Estimated by a model fitted to DFT

## wurtzite ZnO, nearest-neighbour configuration of one Zn atom in an interstitial position and Al occupying one Zn site
surrogate HSE06 results
reaction energy gain for Al_Zn(+1) + Zn_i(+2) + 2 e⁻ → Al_Zn–Zn_i(+1): -0.68 eV

## 3C-SiC (F-43m), Au on Si's site next to Ga on Si's site
ML-estimated HSE06 results
energy released by the reaction Au_Si(-1) + Ga_Si(-1) → Au_Si–Ga_Si(-2): -0.35 eV

## fluorite CaF2, vacancy of F next to interstitial N
ML-estimated HSE06 results
binding energy of the pair in charge state +2: 0.05 eV

## rutile GeO2, S on O's site next to a vacancy of Ge
ML-predicted HSE06 results
binding energy of the neutral pair: 4.23 eV

## alpha-quartz SiO2 (P3221), As_Si-Sc_Si complex
surrogate HSE06 results
energy released by the reaction As_Si(+1) + Sc_Si(-1) → As_Si–Sc_Si(0): 1.41 eV

## bulk 2H-WS2, nearest-neighbor pair of Zr on the W site and In substituting for W
ML-estimated HSE06 results
pair binding energy (In_W(-1) + Zr_W(-2) → In_W–Zr_W(-3)): -0.88 eV

## β-Si3N4 (P63/m), lanthanum substituting for silicon paired with tin substituting for silicon
surrogate HSE06 results
defect-pair binding energy for La_Si(0) + Sn_Si(0) → La_Si–Sn_Si(0): 0.17 eV

## θ-Al2O3, complex of a Sn atom occupying an Al site and Y on the Al site
ML-HSE06 results
charge-neutral pair binding energy: 0.11 eV

## zinc-blende SiGe (F-43m), Au on Ge's site next to Ba on Si's site, an ordered alloy
ML-HSE06 results
fixed-charge binding energy for Au_Ge(+1) + Ba_Si(0) → Au_Ge–Ba_Si(+1): 1.42 eV

## β-Ga2O3, V_O-Mn_i complex
ML-HSE06 results
binding energy (attraction positive) for v_O(0) + Mn_i(0) → v_O–Mn_i(0): 0.59 eV

## zinc-blende GaAs, La_Ga-O_As complex
ML-HSE06 results
association energy for La_Ga(0) + O_As(-1) → La_Ga–O_As(-1): 1.24 eV

## monoclinic HfO2, nearest-neighbor pair of a Mn interstitial and a Re_Hf substitution
ML-estimated HSE06 results
binding energy (positive if they attract) (Fermi level at the host's own trapped hole's level): -3.5 eV

## wurtzite BeO (P63mc), Mo at a Be site paired with a Ti atom occupying a Be site
surrogate HSE06 results
energy lowering upon pairing, Mo_Be(-2) + Ti_Be(-1) → Mo_Be–Ti_Be(-3): 1.34 eV

## zircon-type ZrSiO4, nearest-neighbour pair of Lu occupying one Zr site and substitutional Ga on the Zr site
ML-estimated HSE06 results
binding energy (positive if they attract) (Fermi level at mid-gap): -0.21 eV

## HfZrO4 (Pc), As occupying one O site with W at a site normally held by Hf as its nearest neighbour, an ordered alloy
surrogate HSE06 results
energy gain upon As_O(-1) + W_Hf(-3) → As_O–W_Hf(-4): 0.48 eV

## hexagonal La2O3, first-neighbour pair formed by the Cl interstitial and one Mn atom in place of a host La atom
ML-estimated HSE06 results
binding energy, neutral complex from neutral partners: 1.12 eV

## bixbyite Sc2O3, Br on O's site next to Re on Sc's site
surrogate HSE06 results
binding energy (positive if they attract) (Br_O(-1) + Re_Sc(-2) → Br_O–Re_Sc(-3)): 1.34 eV

## zinc-blende ZnS, nearest-neighbor pair of a F_i interstitial and Be in place of one Zn atom
surrogate HSE06 results
complex binding energy with E_F at the valence band's top: 0.52 eV

## zinc-blende InP, nearest-neighbour pair of Ag substituting for In and Cl substituting for P
estimated HSE06 results
binding energy (positive if they attract) (Ag_In(-2) + Cl_P(+2) → Ag_In–Cl_P(0)): 1.79 eV

## cubic Y2O3 (Ia-3), complex of H at an interstitial site and a single H interstitial at nearest-neighbour separation
ML-estimated HSE06 results
binding energy (positive if they attract) (between neutral defects): 4.28 eV

## diamond-cubic Ge, 1NN complex of P substituting for Ge with Mg on the Ge sublattice
surrogate HSE06 results
neutral binding energy: 1.84 eV

## silicon, Co_i interstitial next to a Na_i interstitial
ML-estimated HSE06 results
binding energy of the complex formed via Co_i(0) + Na_i(+1) + e⁻ → Co_i–Na_i(0): 0.23 eV

## InGaZnO4 (P2/m), 1NN complex of a single As atom replacing O with the In monovacancy, an ordered alloy
surrogate HSE06 results
neutral binding energy: 5.43 eV

## tetragonal SrTiO3, Mg on Ti's site next to Mn on Ti's site
ML-estimated HSE06 results
complex binding energy with E_F at the conduction band's bottom: -0.28 eV

## wurtzite AlN, Ta occupying one Al site adjacent to Zn at a site normally held by Al
surrogate HSE06 results
binding energy associated with Ta_Al(+2) + Zn_Al(-1) → Ta_Al–Zn_Al(+1): 1.17 eV

## bulk 2H-MoS2, nearest-neighbor pair of substitutional Y on the Mo sublattice and C replacing a S atom
ML-predicted HSE06 results
fixed-charge binding energy for C_S(-1) + Y_Mo(-1) → C_S–Y_Mo(-2): 0.37 eV

## diamond, Cr replacing a C atom next to a P_C substitution
ML-predicted HSE06 results
reaction energy gain for Cr_C(+2) + P_C(+1) → Cr_C–P_C(+3): -2.74 eV

## c-BN, complex of a substitutional potassium impurity at the boron site and vanadium at an interstitial site
ML-predicted HSE06 hybrid DFT results
binding energy (positive if they attract) (K_B(-2) + vanadium_i(+1) → K_B–vanadium_i(-1)): 2.89 eV

## bixbyite In2O3, 1NN complex of the Na_i defect with Be at a site normally held by In
estimated HSE06 results
binding energy for Be_In(0) + Na_i(+1) → Be_In–Na_i(+1): 0.58 eV

## rhombohedral LaAlO3, complex of Re replacing an Al atom and a Na_i interstitial
surrogate HSE06 results
binding energy of the neutral pair: 1.06 eV

## zinc-blende ZnTe, nearest-neighbor pair of a V_Zn vacancy and the Zn vacancy
ML-estimated HSE06 results
neutral complex dissociation energy: 0.98 eV

## 2H-WSe2 (P63/mmc), Nb on W's site next to S on Se's site
ML-estimated HSE06 results
binding energy (positive if they attract) (Nb_W(-1) + S_Se(0) → Nb_W–S_Se(-1)): 0.01 eV